diamond(110)/YSi interface by ML-r²SCAN -> interface energy 3.74 J/m²
4H-SiC(0001̄)/Pt₂Si interface by ML-r²SCAN -> interface energy 1.35 J/m²